Estimated by a model fitted to DFT

crystal, space group, system, theory, remark, result
wurtzite ZnO, P63mc, Zr on Zn's site next to interstitial Cu, ML-HSE06 hybrid DFT, shallow levels aren't counted, E(+4/+3) - E_VBM 0.18 eV
zinc-blende gallium(III) arsenide, -, Vac_As–I_As, estimated HSE06 hybrid DFT, -, pair binding energy (positive = bound) for Fermi level at the conduction band minimum 0.92 eV
4H-silicon carbide, -, Sr_C–Be_C, estimated HSE06 hybrid DFT, shallow levels aren't counted, E_CBM - E(+4/+2) 3.04 eV
Al2O3, C2/m, "Se migration by the interstitial mechanism, θ-phase, charge +2", ML-HSE06 hybrid DFT, -, migration barrier 0.7 eV
diamond-cubic germanium, Fd-3m, pair made of interstitial vanadium and a substitutional Sn atom, estimated HSE06 hybrid DFT, -, pair binding energy (positive = bound) for Sn_Ge^× + vanadium_i^• -> (Sn_Ge–vanadium_i)^• 0.12 eV
Si2N2O, Cmc21, In on Si's site next to Te on O's site, surrogate HSE06 hybrid DFT, -, pair binding energy (positive = bound) for Fermi level in the middle of the gap 0.27 eV
2H-tungsten disulphide, P63/mmc, pair made of interstitial vanadium and I substituting for S, estimated HSE06 hybrid DFT, -, pair binding energy (positive = bound) for I_S^• + vanadium_i^× -> (I_S–vanadium_i)^• 0.04 eV
TiC, Fm-3m, "As migration by the vacancy mechanism, rock-salt, on C's site, paired with a vacancy of C", ML-predicted r2SCAN meta-GGA, -, migration barrier 4.48 eV